Zr2Co2SnTe (P-4m2, tetragonal), Sn-on-Co antisite defect, under the most favorable growth conditions for the defect | ML-r2SCAN with HSE06 band edges (remark: further charges may be stable) | midgap formation energy 2.25 eV
amorphous Mg42Si37P13B8 oxynitride with 32% N | ML-r2SCAN meta-GGA (remark: a learned potential made the glass) | total dielectric constant (electronic + ionic) 7.9